KNbO3/BiAlO3 heterojunction grown on SrTiO3(001) by an ML model of a dielectric-dependent hybrid + spin-orbit coupling (remark: this method failed a lab check) => electron barrier from the first layer into the second 0.35 eV
KNbO3/Ba0.5Ca0.5Zr0.25Hf0.75O3 heterojunction grown on SrHfO3(001) by an ML model of a dielectric-dependent hybrid + spin-orbit coupling (remark: this method failed a lab check) => electron barrier from the first layer into the second 2.58 eV
β-Al0.5In0.25Ga1.25O3/β-In0.5Al0.5GaO3 heterojunction grown on β-Al0.25In0.5Ga1.25O3(010) by an ML model of a dielectric-dependent hybrid + spin-orbit coupling (remark: this method failed a lab check) => electron barrier from the first layer into the second -0.24 eV
β-Al1.5In0.5O3/β-Al0.5Ga1.5O3 on β-AlGaO3(−201) by an ML model of a dielectric-dependent hybrid + spin-orbit coupling (remark: this method failed a lab check) => electron barrier from the first layer into the second -0.56 eV
β-Ga1.75In0.25O3/β-Ga0.75Al1.25O3 heterojunction grown on β-Al0.25In0.5Ga1.25O3(010) by an ML model of a dielectric-dependent hybrid + spin-orbit coupling (remark: this method failed a lab check) => electron barrier from the first layer into the second 1.33 eV
CaTi0.75Sn0.25O3/Sr0.5Pb0.5Hf0.25Ti0.75O3 heterojunction grown on SrHfO3(001) by an ML model of a dielectric-dependent hybrid + spin-orbit coupling (remark: this method failed a lab check) => electron barrier from the first layer into the second -0.14 eV
SrSnO3/YScO3 heterojunction grown on PbHf0.5Ge0.5O3(001) by an ML model of a dielectric-dependent hybrid + spin-orbit coupling (remark: this method failed a lab check) => electron barrier from the first layer into the second 2.95 eV
SrGeO3/PbTiO3 heterojunction grown on SrTiO3(001) by an ML model of a dielectric-dependent hybrid + spin-orbit coupling (remark: this method failed a lab check) => electron barrier from the first layer into the second 1.29 eV
La0.5Bi0.5Al0.25Sc0.75O3/BaTiO3 heterojunction grown on AgNbO3(001) by an ML model of a dielectric-dependent hybrid + spin-orbit coupling (remark: this method failed a lab check) => electron barrier from the first layer into the second -1.26 eV
SrZr0.5Sn0.5O3/LaYO3 on Ba0.5Sr0.5TiO3(001) by an ML model of a dielectric-dependent hybrid + spin-orbit coupling (remark: this method failed a lab check) => electron barrier from the first layer into the second 0.71 eV
β-Ga1.75Al0.25O3/β-In0.5Al0.5GaO3 heterojunction grown on β-Al1.5In0.25Ga0.25O3(001) by an ML model of a dielectric-dependent hybrid + spin-orbit coupling (remark: this method failed a lab check) => electron barrier from the first layer into the second -0.29 eV
KTaO3/PbGe0.75Hf0.25O3 heterojunction grown on SrTiO3(001) by an ML model of a dielectric-dependent hybrid + spin-orbit coupling (remark: this method failed a lab check) => electron barrier from the first layer into the second 0.19 eV
β-Ga1.25Al0.75O3/β-Ga0.75Al1.25O3 heterojunction grown on β-Al0.5Ga1.5O3(−201) by an ML model of a dielectric-dependent hybrid + spin-orbit coupling (remark: this method failed a lab check) => electron barrier from the first layer into the second 0.46 eV
LaSc0.75Al0.25O3/KNbO3 heterojunction grown on PbHf0.5Ge0.5O3(001) by an ML model of a dielectric-dependent hybrid + spin-orbit coupling (remark: this method failed a lab check) => electron barrier from the first layer into the second -3.30 eV
β-AlGaO3/β-Ga0.5Al1.5O3 heterojunction grown on β-Al0.25In0.25Ga1.5O3(001) by an ML model of a dielectric-dependent hybrid + spin-orbit coupling (remark: this method failed a lab check) => electron barrier from the first layer into the second 0.36 eV
LaLu0.5Al0.5O3/La0.5Bi0.5Al0.25Sc0.75O3 heterojunction grown on SrSnO3(001) by an ML model of a dielectric-dependent hybrid + spin-orbit coupling (remark: this method failed a lab check) => electron barrier from the first layer into the second -2.18 eV
β-Al0.25In0.5Ga1.25O3/β-Al1.25In0.5Ga0.25O3 heterojunction grown on β-Al1.25In0.5Ga0.25O3(−201) by an ML model of a dielectric-dependent hybrid + spin-orbit coupling (remark: this method failed a lab check) => electron barrier from the first layer into the second 0.64 eV
β-Al0.25In0.5Ga1.25O3/β-AlGaO3 heterojunction grown on β-Al0.5In0.5GaO3(−201) by an ML model of a dielectric-dependent hybrid + spin-orbit coupling (remark: this method failed a lab check) => electron barrier from the first layer into the second 0.67 eV
Ag0.5K0.5TaO3/Pb0.5Sr0.5SnO3 heterojunction grown on SrZr0.5Ti0.5O3(001) by an ML model of a dielectric-dependent hybrid + spin-orbit coupling (remark: this method failed a lab check) => electron barrier from the first layer into the second 0.08 eV
β-Ga1.5Al0.5O3/β-Al1.25In0.25Ga0.5O3 heterojunction grown on β-Al1.25Ga0.75O3(010) by an ML model of a dielectric-dependent hybrid + spin-orbit coupling (remark: this method failed a lab check) => electron barrier from the first layer into the second 0.21 eV
β-Al0.25In0.25Ga1.5O3/β-In0.25Ga1.75O3 on β-Ga2O3(001) by an ML model of a dielectric-dependent hybrid + spin-orbit coupling (remark: this method failed a lab check) => electron barrier from the first layer into the second -0.17 eV
β-Al0.75In0.5Ga0.75O3/β-Al0.25In0.5Ga1.25O3 heterojunction grown on β-AlGaO3(−201) by an ML model of a dielectric-dependent hybrid + spin-orbit coupling (remark: this method failed a lab check) => electron barrier from the first layer into the second -0.23 eV
BaTiO3/Sr0.5Ba0.5ZrO3 heterojunction grown on CaHf0.25Ti0.75O3(001) by an ML model of a dielectric-dependent hybrid + spin-orbit coupling (remark: this method failed a lab check) => electron barrier from the first layer into the second 1.52 eV
Bi0.5La0.5AlO3/BiGaO3 heterojunction grown on BaSnO3(001) by an ML model of a dielectric-dependent hybrid + spin-orbit coupling (remark: this method failed a lab check) => electron barrier from the first layer into the second -0.46 eV
CaSnO3/La0.5Bi0.5Al0.25In0.75O3 heterojunction grown on K0.5Na0.5TaO3(001) by an ML model of a dielectric-dependent hybrid + spin-orbit coupling (remark: this method failed a lab check) => electron barrier from the first layer into the second 0.57 eV
β-In0.25Al0.75GaO3/β-Al0.25In0.5Ga1.25O3 heterojunction grown on β-Ga2O3(001) by an ML model of a dielectric-dependent hybrid + spin-orbit coupling (remark: this method failed a lab check) => electron barrier from the first layer into the second -0.63 eV
AgNbO3/K0.5Ag0.5Nb0.75Sb0.25O3 on LaScO3(001) by an ML model of a dielectric-dependent hybrid + spin-orbit coupling (remark: this method failed a lab check) => electron barrier from the first layer into the second 0.12 eV
PbZr0.25Ti0.75O3/K0.5Ag0.5Ta0.25Nb0.75O3 on KTa0.25Sb0.75O3(001) by an ML model of a dielectric-dependent hybrid + spin-orbit coupling (remark: this method failed a lab check) => electron barrier from the first layer into the second -0.32 eV
β-Al1.5In0.25Ga0.25O3/β-AlIn0.5Ga0.5O3 on β-Ga2O3(010) by an ML model of a dielectric-dependent hybrid + spin-orbit coupling (remark: this method failed a lab check) => electron barrier from the first layer into the second -0.94 eV
SrSnO3/KSb0.75Ta0.25O3 heterojunction grown on Ba0.5Ca0.5Hf0.5Ti0.5O3(001) by an ML model of a dielectric-dependent hybrid + spin-orbit coupling (remark: this method failed a lab check) => electron barrier from the first layer into the second -1.39 eV
SrHfO3/BaSnO3 heterojunction grown on K0.5Na0.5TaO3(001) by an ML model of a dielectric-dependent hybrid + spin-orbit coupling (remark: this method failed a lab check) => electron barrier from the first layer into the second -2.91 eV
β-Al1.5In0.5O3/β-Al1.5Ga0.5O3 on β-Al1.25In0.25Ga0.5O3(−201) by an ML model of a dielectric-dependent hybrid + spin-orbit coupling (remark: this method failed a lab check) => electron barrier from the first layer into the second 0.26 eV